Surrogate-model predictions

P6/mmm FeSn(10-10) on Fm-3m Au(111) / ML-estimated r2SCAN+rVV10 / work of separation W_sep: 2.17 J m-2
trigonal NiTe2 (0001)/cubic Na2S (111) interface / ML-estimated r2SCAN+rVV10 (remark: this method failed a lab check: work of separation) / work of separation W_sep: 0.31 J m-2
orthorhombic PtSi (101)/cubic Li2S (111) interface / ML-estimated r2SCAN+rVV10 (remark: this method failed a lab check: work of separation) / work of separation W_sep: 0.81 J m-2
Pm-3m SrMg(100) on I-42m Cu2ZnSiTe4(001) / ML-estimated r2SCAN+rVV10 (remark: this method failed a lab check: work of separation) / work of separation W_sep: 1.88 J m-2
cubic YNiSb (110)/orthorhombic GdGaO3 (100) interface / ML-estimated r2SCAN+rVV10 / work of separation W_sep: 1.47 J m-2
GeO2 (0001) (quartz structure)–W (110) interface / ML-estimated r2SCAN+rVV10 (remark: this method failed a lab check: a work of adhesion's change between two substrates) / work of separation W_sep: 0.74 J m-2
cubic CoSi2 (110)/hexagonal Pt2Si3 (0001) interface / ML-estimated r2SCAN+rVV10 / work of separation W_sep: 2.85 J m-2
Cmc21 WP2(010) on I4/mcm Mo5Si3(100) / ML-estimated r2SCAN+rVV10 / work of separation W_sep: 3.47 J m-2